A fitted model's guesses for materials that may not exist.

Crystal; Symmetry; Method; S-wave velocity VS [km/s]
CaPu₆S₈; R3̄; ML-r2SCAN; 2.1